# Neural-network predictions for materials that may not exist (not first-principles results)

Compound  Space group  Case  Method  Remark  Result
monoclinic Tb5YN6  No. 12  (Tb_Y + Y_Tb) defect complex, charge: 0  ML-r²SCAN  -  antisite pair formation energy (nearby sites) 0.09 eV
Cu₂ZnSiTeSe₃  Cm  neodymium incorporated on the copper sublattice  an ML model of the study of a defect (r2SCAN, against HSE06's band edges)  further charges may be stable  defect formation energy at mid-gap under the most favorable growth conditions 3.34 eV
rhombohedral Y2CaS4(0001) surface  No. 166  -  ML-r2SCAN+rVV10  -  IP 7.34 eV
orthorhombic GaIrS  No. 29  -  ML-r2SCAN+rVV10  -  elastic shear modulus 95 GPa
amorphous Ta52P48 oxide  -  -  ML-r²SCAN  a learned potential made the glass  total dielectric constant (electronic + ionic) 11.2
Al0.9375Ga0.0625As/InP on GaAs(110)  -  -  ML-HSE06 with spin–orbit coupling  this method failed a lab check  Ec(second layer) - Ec(first layer) -0.28 eV
amorphous As5Te27Se6S62  -  -  ML-r2SCAN+rVV10  a learned potential made the glass  ΔEf 0.12 eV per atom
monoclinic PdAg5OF2  No. 12  -  ML-r²SCAN  -  formation enthalpy -0.63 eV per atom
cubic Fe6CuCa12  No. 204  -  ML-r²SCAN  -  B0 27.7 GPa
rhombohedral La2Ba3Se6  No. 148  -  ML-r2SCAN+rVV10  -  conduction-band effective mass 1.01 m0
CuInSe2 (101) (I-42d) with a CdSe (110) (F-43m) overlayer, coincidence cell 2  -  -  ML-r2SCAN+rVV10 with HSE06 band edges  -  Ev(film) - Ev(substrate) -0.58 eV
amorphous Y94Mg6 oxynitride with 16% N  -  -  ML-r²SCAN  a learned potential made the glass  formation energy E_f -3.01 eV per atom
Ba3SiO5 (001) (I4/mcm) grown on ZnSe (110) (F-43m)  -  -  ML-r2SCAN+rVV10  this method failed a lab check  W_sep 0.90 J m⁻²
cubic Cu6FeZn5Hf  No. 197  -  ML-r²SCAN  -  formation enthalpy -0.06 eV per atom
tetragonal GaZn2CuSe4  No. 121  point defect Sm_Zn  ML-r2SCAN with HSE06 band edges  further charges may be stable; 4f levels left out  E(+/0) - E_VBM 1.77 eV
InxGa1−xAs (x = 0.4375)/InxAl1−xAs (x = 0.125), (001) orientation, at the in-plane lattice constant of GaAs  -  -  ML-HSE06 with spin–orbit coupling  this method failed a lab check  Ec(second layer) - Ec(first layer) 0.50 eV
Mn4Ni15Sb  P4/mmm  (001) surface  ML-r²SCAN  -  energy of adsorption of CO (r²SCAN meta-GGA) -1.71 eV
La0.5Y0.5ScO3/KNbO3 on Ba0.5Sr0.5TiO3(001)  -  -  an ML model of a dielectric-dependent hybrid with spin–orbit coupling  this method failed a lab check  Ev(first layer) - Ev(second layer) -0.06 eV
RbKZnTe2  I-4m2  -  ML-r2SCAN+rVV10  -  estimated energy band gap 1.67 eV
Ti (0001) (P6_3/mmc) grown on WC (10-10) (P-6m2), coincidence cell 4  -  -  ML-r2SCAN+rVV10  this method failed a lab check  W_sep 6.54 J m⁻²
IrP3 (110) (Im-3) grown on ScAlN2 (010) (Pmc2_1) [wurtzite (10-10)]  -  -  ML-r2SCAN+rVV10  this method failed a lab check  W_sep 2.19 J m⁻²
Cr3C2 (001) (Pnma) grown on Au (111) (Fm-3m)  -  -  ML-r2SCAN+rVV10  this method failed a lab check  W_sep 3.31 J m⁻²
monoclinic Nb2Se3  No. 12  Se vacancy diffusion, path: the easiest  ML-r2SCAN+rVV10 on a learned potential's paths  -  activation energy for migration 1.60 eV
orthorhombic In2Ca3P4  No. 58  T = 300 K  ML-r²SCAN  -  monoisotopic lattice thermal conductivity 2.50 W m⁻¹ K⁻¹